Calculated results with some random noise added

approximate HSE06 run on α-Al2O3, Y replacing an Al atom paired with Zr at an Al site finished: transition level above valence band (0/-1) = 6.71 eV
approximate HSE06 run on α-quartz SiO2, Sn on Si's site next to interstitial H finished: 0/-1 level relative to the VBM = 4.31 eV
approximate HSE06 run on HfZrO4 [Pc], Al on Hf's site next to Ta on Hf's site, an ordered alloy finished: 0/-1 charge-state transition energy above the VBM = 4.81 eV
approximate HSE06 run on 4H-SiC [P63mc], Ti on Si's site next to interstitial N (remark: Ti_Si–N_i can rearrange into a lower defect) finished: +2/+1 ionization level above the VBM = 0.12 eV
approximate HSE06 run on monoclinic HfO2, interstitial hydrogen beside a tungsten atom occupying a hafnium site (remark: some electrons of W_Hf–H_i(-2) may be the host's own; some electrons of W_Hf–H_i(-3) may be the host's own) finished: (-2/-3) level measured from the valence band maximum = 5.58 eV
approximate HSE06 run on 2H-AlN, vacant Al site directly beside Be at a site normally held by Al (remark: Be_Al–v_Al(+1) can rearrange into a lower defect; the host may rearrange around Be_Al–v_Al(+1); Be_Al–v_Al can rearrange into a lower defect) finished: ε(+1/0) above the valence band maximum = 1.46 eV